Surrogate-model predictions

Task: estimate the estimated r2SCAN+rVV10 result for a Ca(111) coating on Ca-terminated CaSnO₃(010) (remark: this method failed a lab check: a work of adhesion's change between two substrates).
Answer: W_sep 1.29 J/m^2

Q: What does estimated r2SCAN+rVV10 give for tetragonal YB₄(100)/orthorhombic Pt₂Ge₃(100)?
A: The W_sep is 2.67 J/m^2.

Q: What does estimated r2SCAN+rVV10 give for orthorhombic IrGe(101)/tetragonal TiSb₂(101)?
A: The W_sep is 2.08 J/m^2.

Task: estimate the estimated r2SCAN+rVV10 result for rhombohedral Bi₃Se₄(0001)/monoclinic NbTe₂(201̄).
Answer: W_sep 0.25 J/m^2

Task: estimate the estimated r2SCAN+rVV10 result for orthorhombic PtGe₂(101)/cubic CaTe(100) (remark: this method failed a lab check: work of separation).
Answer: W_sep 1.02 J/m^2

Q: What does estimated r2SCAN+rVV10 give for body-centered cubic Mo(110)/body-centered cubic V(110)?
A: The W_sep is 5.62 J/m^2.

Q: What does estimated r2SCAN+rVV10 give for Pnma YCuS2(100) on P4/nmm AgLaOS(102)?
A: The W_sep is 0.98 J/m^2.

Q: What does estimated r2SCAN+rVV10 give for orthorhombic TiGe₂(001)/hexagonal CdSe(0001)A (remark: this method failed a lab check: work of separation)?
A: The W_sep is 0.99 J/m^2.

Task: estimate the estimated r2SCAN+rVV10 result for P63/mmc AuSn(0001) on P-3m1 SiTe2(01-11).
Answer: W_sep 1.12 J/m^2

Q: What does estimated r2SCAN+rVV10 give for inverse perovskite Ti₃InN(110)/cubic Mg₂Sn(110) (remark: this method failed a lab check: work of separation)?
A: The W_sep is 2.28 J/m^2.

Q: What does estimated r2SCAN+rVV10 give for rock-salt NiO(100)/chalcopyrite AgAlTe₂(101)?
A: The W_sep is 0.62 J/m^2.

Task: estimate the estimated r2SCAN+rVV10 result for P6222 NbGe2(10-11) on I4/mmm Hf3Te2(001).
Answer: W_sep 0.84 J/m^2

Task: estimate the estimated r2SCAN+rVV10 result for C2/c Ba2ZnO3(001) on I41/amd TaBO4(110).
Answer: W_sep 1.06 J/m^2

Task: estimate the estimated r2SCAN+rVV10 result for cubic TaN(100)/B1 TbTe(100).
Answer: W_sep 1.25 J/m^2

Task: estimate the estimated r2SCAN+rVV10 result for cubic SrPd₂(110)/face-centered cubic Rh(100).
Answer: W_sep 3.4 J/m^2

Task: estimate the estimated r2SCAN+rVV10 result for hexagonal PtSb(101̄1)/cubic YP(100).
Answer: W_sep 1.74 J/m^2